All results below come from a machine-learned surrogate that estimates what the named method would give; none is a calculation or measurement. Some random noise has been added.

Using estimated r2SCAN, we find that the best-site segregation energy (interface minus semiconductor interior) for As occupying one Si site at the interface of SiGe(001) with an overlayer of Pt3Si (remark: an idealized interface) is about -0.8 eV.
In estimated r2SCAN, the segregation energy (dopant energy at the best interface site minus that inside the semiconductor) associated with a single Cl interstitial at the interface of ZrPt3 on Si(111) (remark: an idealized interface) is -2.8 eV.
The table lists the estimated r2SCAN solute segregation energy (energy with the dopant at its preferred interface site less that with it in the semiconductor) for the Au_i defect in the interfacial region of HfGe (FeB type)/Si(110) (remark: an idealized interface) as -2.4 eV.
In estimated r2SCAN, the best-site segregation energy associated with the Zn interstitial at the SixGe1−xO2 (x = 0.7)/Si(001) interface (remark: an idealized interface; a learned potential made the glass) is -2.7 eV.
In the case of an interface between TiSb and SiGe(001) containing the C_i defect (remark: an idealized interface), the segregation energy per atom (most stable interface position minus a position inside the semiconductor) from estimated r2SCAN is -3.4 eV.
For an interface between Zr5Ge3 and SiGe(001) containing the C_i defect (remark: an idealized interface), estimated r2SCAN gives the segregation energy (dopant energy at the best interface site minus that inside the semiconductor) as -2.22 eV.
Method: estimated r2SCAN; property: energy of segregation (dopant at the optimal interface site minus dopant in the semiconductor); structure: Mo at an interstitial site at the HfTiO4/Si(001) interface (remark: an idealized interface; a learned potential made the glass); value: about -0.03 eV.
Turning to substitutional Bi on the Ge site at the junction of Sn (white tin) and Ge(111) (remark: an idealized interface), the estimated r2SCAN segregation energy (minimum dopant energy over interface sites minus its energy within the semiconductor) amounts to -1.12 eV.
Going by estimated r2SCAN, the energy of segregation (dopant at the optimal interface site minus dopant in the semiconductor) for Ru at an interstitial site at the boundary between Si(110) and a film of CuS2 (relaxed from COD 9000742) (remark: an idealized interface) should be about -1.03 eV.
For As substituting for Si at the SiGe(001) face beneath a layer of Ga (α-gallium) (remark: an idealized interface), the estimated r2SCAN bulk-to-interface segregation energy is -1.1 eV.
